Values estimated by a neural network for known or invented materials:

Q: What does ML-r2SCAN give for triclinic Sc₂Tl₅GaO₆ (P1)?
A: The predicted band gap is 0.52 eV.

Task: estimate the ML-r2SCAN result for cubic Ag₆NiO₄ (Im-3m).
Answer: predicted band gap 0.04 eV

Task: estimate the ML-r2SCAN+rVV10 result for the (110) face of cubic CuInC₄N₄ (P-43m).
Answer: ionization energy 6.87 eV

Task: estimate the ML-RPBE result for the (312) face of cubic CaCu₇O₁₂ (Im-3).
Answer: adsorption energy of N by RPBE 1.44 eV

Q: What does ML-r2SCAN give for amorphous SiO₂/HfO₂ with a mixed-oxide dipole layer (75% Al, 25% Pr) (remark: a learned potential made the glass; this method failed a lab check; the HfO2 is largely crystalline)?
A: The threshold shift is -0.139 V.

Task: estimate the ML-DD-RSH-CAM result for As_S in triclinic K₂ZnSb(SH)S₃ (P-1) (remark: further charges may be stable).
Answer: transition level above valence band (0/-1) 2.24 eV

Q: What does ML-r2SCAN give for Ac12Mg2Sc18Sn3Bi10 (P-62m)?
A: The plasma frequency is 1.69 eV.

Q: What does ML-r2SCAN give for the (01-12) surface of Tm2MnRu3 (R-3m)?
A: The adsorption energy of O by r2SCAN is -2.25 eV.

Q: What does ML-r2SCAN give for amorphous B-Ni-Fe (39 at.% Ni and 19 at.% Fe, balance B) (remark: a learned potential made the glass; the modulus is about 15% above a fully relaxed glass's)?
A: The Young's modulus is 188 GPa.

Q: What does ML-r2SCAN+rVV10 give for trigonal ZnAlSbTe (P3m1) (temperature: 300 K)?
A: The isotopically pure lattice thermal conductivity is 16.2 W/(m K).

Q: What does ML-r2SCAN+D3 give for amorphous Te-Sb-Ge-S (21 at.% Sb, 15 at.% Ge and 8 at.% S, balance Te) (remark: a learned potential made the glass)?
A: The formation energy is -0.01 eV/atom.

Task: estimate the ML-GW (G₀W₀@r2SCAN) result for trigonal Ru₂Gd₂O₇ (P3m1).
Answer: predicted band gap 0.89 eV